Approximate values from a learned model for known or invented materials (not calculations).

[ML-r2SCAN+rVV10 with HSE06 band edges] rhombohedral Sb(0001)/GeSe2(100) (Ibam) stack (remark: this method failed a lab check): ΦBn = 0.2 eV
[ML-r²SCAN] bcc In, dilute Bi solute: heat of solution with respect to the pure elemental solute = 0.4 eV
[an ML model of the study of a defect (r2SCAN+rVV10, against HSE06's band edges, with one trapped carrier's self-interaction removed)] GaTeI (No. 14), Sb dopant on a Te site (remark: further charges may be stable): E_form (mid-gap Fermi level, growth conditions favoring the defect) = 0.6 eV
[ML-r²SCAN] Sr4La2In2Ga (No. 69): ħω_p = 2.2 eV
[ML-r²SCAN] BaLaCuTe3 (No. 62): static relative permittivity = 15
[ML-r2SCAN+rVV10 with HSE06 band edges] Cmcm V2B3(010) on P-3m1 BaMg2P2(10-11) (remark: this method failed a lab check): ΦBn = 0.0 eV
[ML-r²SCAN] La6Y2VCu7 (Pmm2), (111) surface: E_surf = 1.0 J m⁻²
[ML-r2SCAN+rVV10] ordered GaAs0.5P0.5 (No. 160), As and Ga on each other's sites, charge: 0: E_f (close antisite pair) = 2.8 eV